# Neural-network predictions for possibly hypothetical materials

With ML-DFT (r2SCAN), we obtain for KPTeO₆ (#2) a mh* of 7.8 m_0.

With ML-DFT (r2SCAN), we obtain for YbMg2RuH8 (P-3m1) a mh* of 13.9 m_0.

Calculations on Li₈Sb₂S (#71) with ML-DFT (r2SCAN) yield a mh* of 0.46 m_0.

Calculations on Ti3Mn2O7 (P21) with ML-r2SCAN+U yield a mh* of 8.9 m_0.

With ML-DFT (r2SCAN), we obtain for LuMoO₃ (#62) a mh* of 4.0 m_0.

With ML-r2SCAN+U, we obtain for Sr₂NpVO₆ (#14) a mh* of 4.5 m_0.

Calculations on CuPbOF₄ (#57) with ML-DFT (r2SCAN) yield a mh* of 4.7 m_0.

Calculations on K₄AgBr₅ (#79) with ML-r2SCAN+rVV10 yield a mh* of 4.3 m_0.

With ML-DFT (r2SCAN), we obtain for Nd₃IrO₇ (#6) a mh* of 6.4 m_0.

With ML-HSE06 with spin-orbit coupling where it matters, averaged at 300 K, over all directions, we obtain for LaBiTe₃ (#70) (carriers: holes) an average hole effective mass (HSE06) of 0.55 m_0.

Calculations on ZrSeF₂ (#119) with ML-r2SCAN+rVV10 yield a mh* of 0.67 m_0.

With ML-DFT (r2SCAN), we obtain for Sr₂Ca₃V₂Fe₄O₁₆ (#160) a mh* of 1.55 m_0.

Calculations on Na₄WO₂N₂ (#140) with ML-DFT (r2SCAN) yield a mh* of 3.9 m_0.

Calculations on Dy₉Cu₃Ge₅Te₂₁Se₂ (#173) with ML-DFT (r2SCAN) yield a mh* of 0.95 m_0.

Calculations on Mn5Sc2S8 (I-4m2) with ML-r2SCAN+rVV10 yield a mh* of 3.6 m_0.

With ML-r2SCAN+rVV10, we obtain for CsSbSe2 (P-1) a mh* of 3.11 m_0.